Rough figures, taken from calculations and perturbed at random

## m-HfO2, Al_Hf-H_i complex
approximate DFT-HSE06 results
Eb for Al_Hf⁻ + H_i⁺ -> (Al_Hf–H_i)⁰ (isolated defects minus complex): 0.58 eV